Machine-learning estimates, not calculations

Formula & Functional & Remark & Work of separation [J/m²] \\
\hline
cubic Fe$_3$O$_4$(100)/WC-type ZrTe(10$\bar{1}$0) stack & ML-estimated r2SCAN+rVV10 & - & 0.8 \\
cubic LaRu$_2$(100)/trigonal BaZnO$_2$(01$\bar{1}$2) stack & ML-estimated r2SCAN+rVV10 & this method failed a lab check: work of separation & 1.7 \\
1:2 ordered perovskite Ba$_3$MgNb$_2$O$_9$(10$\bar{1}$2)/tetragonal Ba$_2$ZrO$_4$(001) stack & ML-estimated r2SCAN+rVV10 & - & 0.7 \\
P6/mmm YbSi2(10-11) on P6/mmm NbB2(0001) & ML-estimated r2SCAN+rVV10 & - & 3.7 \\